Provenance: each value below was estimated by a machine-learned model emulating the named method, and none was calculated or measured. Some random noise has been added.

The ML-predicted r2SCAN result for the interfacial segregation energy of one F atom in an interstitial position at the interface between Ta2C (relaxed from COD 8101059) and Si(001) (remark: an idealized interface) is -1.4 eV.
Here the work of adhesion (energy per area to part the interface into relaxed surfaces, leaving the impurity where the energy is lower) for the Au(111)/LiNbO3(11-20) (lithium niobate structure) interface with Cl at 4.9 atoms per nm² (remark: not checked against measurements) is given by ML-predicted r2SCAN as about 0.05 J/m2.
The ML-predicted HSE06 result for the binding energy (cost of moving the two defects far apart, all species neutral) of silicon containing Bi on a host lattice site and substitutional Sb on the Si site as nearest neighbours is 0.0 eV.
As for Ge containing the S_i defect attached to the vacancy-centred As4V cluster (remark: all defects neutral), the interstitial trapping energy with ML-predicted HSE06 comes out at about 1.1 eV.
Based on ML-predicted r2SCAN, the segregation energy (dopant energy at the best interface site minus that inside the semiconductor) for the Hf5Ge3/SiGe(001) heterointerface hosting one Li atom in an interstitial position (remark: an idealized interface) is estimated at -0.6 eV.
The ML-predicted r2SCAN number for the segregation energy per dopant atom of the amorphous B0.9Hf0.1O1.55/Si(001) interface with the Bi-on-Si substitution (remark: an idealized interface; a learned potential made the glass) is about -0.7 eV.
When one Pt atom in place of a host Si atom and Au at an interstitial site side by side in Si (remark: all defects neutral) is treated with ML-predicted HSE06, the defect-pair binding energy is 1.5 eV.
Here the relaxed work of adhesion for Pd(001) on YOF(0001) (rhombohedral oxyfluoride structure) with Al at a coverage of 0.33 ML trapped beneath the film (remark: not checked against measurements) is given by ML-predicted r2SCAN as 0.6 J/m².
The ML-predicted r2SCAN value of the interface segregation energy for vanadium at an interstitial site located at the Ge(001)/Sc boundary (remark: an idealized interface) is -1.5 eV.
